* ScRh on GaN(10-10): ML-r2SCAN with HSE06 band edges (remark: this method failed a lab check) Φ_Bn 0.63 eV
* Au₂Bi/ZnO(0001): ML-r2SCAN with HSE06 band edges (remark: this method failed a lab check) Φ_Bn -0.23 eV
* Pt3Pb on InAlP2(001): ML-r2SCAN with HSE06 band edges (remark: this method failed a lab check) Φ_Bn 1.20 eV
* PtGe₂/CdS(0001): ML-r2SCAN with HSE06 band edges (remark: this method failed a lab check) Φ_Bn 0.44 eV